Task: estimate the ML-r²SCAN+rVV10 with HSE06 band edges result for 1L PtSe₂ on a Cd(101̄0) electrode (remark: this method failed a lab check).
Answer: Schottky barrier Φn 0.68 eV

Q: What does ML-r²SCAN with HSE06's shift give for non-crystalline S₆₈Te₁₂Ge₁₁As₉ (remark: a learned potential made the glass; this method failed a lab check)?
A: The predicted Tauc gap is 1.70 eV.